Surrogate-model predictions

{"formula": "Ge-I", "case": "interstitial oxygen next to bismuth on a lattice site", "xc": "ML-estimated HSE06", "association energy (neutral defects, energy released on pairing) [eV]": 0.01}
{"formula": "4H-SiC", "case": "lithium dopant on a carbon site next to a gold dopant on a carbon site", "xc": "ML-estimated HSE06", "association energy ((Au_C-Li_C)[-2] formed from Au_C[-1] + Li_C[-1], energy released on pairing) [eV]": 1.69}
{"formula": "wurtzite GaN", "case": "tantalum dopant on a gallium site next to a carbon dopant on a gallium site", "xc": "surrogate HSE06", "association energy ((C_Ga-Ta_Ga)[+1] formed from C_Ga[+1] + Ta_Ga[0], energy released on pairing) [eV]": 0.94}
{"formula": "m-ZrO₂", "case": "interstitial manganese next to interstitial manganese", "xc": "estimated HSE06", "association energy ((Mnᵢ-Mnᵢ)[+6] formed from Mnᵢ[+3] + Mnᵢ[+3], energy released on pairing) [eV]": -1.05}
{"formula": "monoclinic HfO₂", "sg": "P2₁/c", "case": "tin dopant on a hafnium site next to a nitrogen dopant on an oxygen site", "xc": "ML-predicted HSE06", "association energy ((N_O-Sn_Hf)[+2] formed from N_O[+2] + Sn_Hf[0], energy released on pairing) [eV]": 0.39}
{"formula": "beta-Ga2O3", "sg": "C2/m", "case": "Si on O's site next to Zn on Ga's site", "xc": "estimated HSE06", "association energy ((Si_O-Zn_Ga)[+5] formed from Si_O[+4] + Zn_Ga[+1], energy released on pairing) [eV]": 4.3}
{"formula": "zinc-blende GaP", "sg": "F4̄3m", "case": "interstitial hydrogen next to an indium dopant on a gallium site", "xc": "ML-estimated HSE06", "association energy ((In_Ga-Hᵢ)[-1] formed from In_Ga[0] + Hᵢ[-1], energy released on pairing) [eV]": 0.09}
{"formula": "α-Al2O3", "sg": "R-3c", "case": "interstitial Li next to interstitial vanadium (V, which isn't a vacancy)", "xc": "surrogate HSE06", "association energy ((Liᵢ-vanadiumᵢ)[0] formed from Liᵢ[+1] + vanadiumᵢ[-1], energy released on pairing) [eV]": 1.44}
{"formula": "cubic Sc₂O₃", "case": "silicon dopant on a scandium site next to a hafnium dopant on a scandium site", "xc": "estimated HSE06", "association energy ((Hf_Sc-Si_Sc)[+2] formed from Hf_Sc[+1] + Si_Sc[+1], energy released on pairing) [eV]": 0.02}
{"formula": "wurtzite ZnO", "case": "copper dopant on a zinc site next to a copper dopant on a zinc site", "xc": "estimated HSE06", "association energy ((Cu_Zn-Cu_Zn)[-1] formed from Cu_Zn[0] + Cu_Zn[0] + e⁻, energy released on pairing) [eV]": 0.22}
{"formula": "h-BN", "sg": "P6₃/mmc", "case": "interstitial potassium next to a niobium dopant on a boron site", "xc": "ML-predicted HSE06", "association energy ((Nb_B-Kᵢ)[+2] formed from Nb_B[+1] + Kᵢ[+1], energy released on pairing) [eV]": -0.11}
{"formula": "CuAu-I ordered In₀.₅Ga₀.₅As", "sg": "P4̄m2", "case": "strontium dopant on an indium site next to a lanthanum dopant on a gallium site, an ordered alloy", "xc": "ML-HSE06", "association energy ((La_Ga-Sr_In)[-1] formed from La_Ga[0] + Sr_In[-1], energy released on pairing) [eV]": -0.12}
{"formula": "wurtzite AlN", "sg": "P6₃mc", "case": "iron dopant on an aluminum site next to a chlorine dopant on a nitrogen site", "xc": "ML-estimated HSE06", "association energy (neutral defects, energy released on pairing) [eV]": 2.94}
{"formula": "hexagonal La2O3", "sg": "P-3m1", "case": "Zn on La's site next to interstitial H", "xc": "estimated HSE06", "association energy ((Zn_La-Hᵢ)[-2] formed from Zn_La[-1] + Hᵢ[-1], energy released on pairing) [eV]": 0.31}
{"formula": "HfSiO4", "sg": "I41/amd", "case": "F on O's site next to Sn on Si's site", "xc": "surrogate HSE06", "association energy ((F_O-Sn_Si)[+1] formed from F_O[+1] + Sn_Si[0], energy released on pairing) [eV]": 0.37}
{"formula": "cubic Y₂O₃", "case": "silicon dopant on an yttrium site next to a niobium dopant on an yttrium site", "xc": "ML-estimated HSE06", "association energy ((Nb_Y-Si_Y)[-2] formed from Nb_Y[0] + Si_Y[-2], energy released on pairing) [eV]": 0.69}
{"formula": "alpha-quartz GeO₂", "case": "tungsten dopant on a germanium site next to germanium on the oxygen site", "xc": "ML-HSE06", "association energy (EF = Ev + Eg/2, energy released on pairing) [eV]": 2.2}
{"formula": "tetragonal SrTiO₃", "sg": "I4/mcm", "case": "scandium dopant on a titanium site next to a beryllium dopant on a titanium site", "xc": "ML-HSE06", "association energy (neutral defects, energy released on pairing) [eV]": 0.43}
{"formula": "zinc-blende GaAs", "sg": "F-43m", "case": "Be on Ga's site next to P on Ga's site", "xc": "ML-HSE06", "association energy ((Be_Ga-P_Ga)[0] formed from Be_Ga[-1] + P_Ga[+1], energy released on pairing) [eV]": 0.31}
{"formula": "zinc-blende Si₀.₅Ge₀.₅", "sg": "F4̄3m", "case": "interstitial vanadium next to an antimony dopant on a germanium site, an ordered alloy", "xc": "surrogate HSE06", "association energy (neutral defects, energy released on pairing) [eV]": 0.35}
{"formula": "cubic In₂O₃", "case": "interstitial chromium next to a lanthanum dopant on an indium site", "xc": "estimated HSE06", "association energy ((La_In-Crᵢ)[0] formed from La_In[0] + Crᵢ[0], energy released on pairing) [eV]": 0.18}
{"formula": "β-Si₃N₄", "case": "interstitial chromium next to a selenium dopant on a nitrogen site", "xc": "ML-predicted HSE06", "association energy (EF = Ev + Eg/2, energy released on pairing) [eV]": -0.17}
{"formula": "anatase TiO₂", "sg": "I4₁/amd", "case": "interstitial hydrogen next to a phosphorus dopant on a titanium site", "xc": "ML-estimated HSE06", "association energy ((P_Ti-Hᵢ)[0] formed from P_Ti[-1] + Hᵢ[+1], energy released on pairing) [eV]": 0.61}
{"formula": "2H-WS2", "sg": "P63/mmc", "case": "Ga on W's site next to Nb on W's site", "xc": "ML-HSE06", "association energy ((Ga_W-Nb_W)[-1] formed from Ga_W[0] + Nb_W[-1], energy released on pairing) [eV]": 0.06}
{"formula": "zinc-blende InP", "case": "gallium dopant on a phosphorus site next to a cadmium dopant on an indium site", "xc": "ML-predicted HSE06", "association energy ((Cd_In-Ga_P)[+3] formed from Cd_In[-1] + Ga_P[+4], energy released on pairing) [eV]": 1.82}
{"formula": "HfZrO4", "sg": "Pc", "case": "Cd on Hf's site next to interstitial Cu, an ordered alloy", "xc": "ML-predicted HSE06", "association energy (neutral defects, energy released on pairing) [eV]": 6.5}
{"formula": "Si-I", "case": "gallium on a lattice site next to calcium on a lattice site", "xc": "surrogate HSE06", "association energy (neutral defects, energy released on pairing) [eV]": 1.42}
{"formula": "rhombohedral LaAlO₃", "case": "interstitial oxygen next to a beryllium dopant on a lanthanum site", "xc": "ML-predicted HSE06", "association energy (neutral defects, energy released on pairing) [eV]": 1.17}
{"formula": "MgO", "sg": "Fm-3m", "case": "Na on Mg's site next to P on Mg's site", "xc": "surrogate HSE06", "association energy ((Na_Mg-P_Mg)[-2] formed from Na_Mg[-1] + P_Mg[-1], energy released on pairing) [eV]": -0.12}
{"formula": "2H-WSe₂", "case": "tantalum dopant on a tungsten site next to an antimony dopant on a tungsten site", "xc": "surrogate HSE06", "association energy (EF = Ev + Eg/2, energy released on pairing) [eV]": -0.49}
{"formula": "cubic CdTe", "case": "sodium dopant on a cadmium site next to an iodine dopant on a tellurium site", "xc": "ML-HSE06", "association energy ((I_Te-Na_Cd)[0] formed from I_Te[+1] + Na_Cd[-1], energy released on pairing) [eV]": 0.62}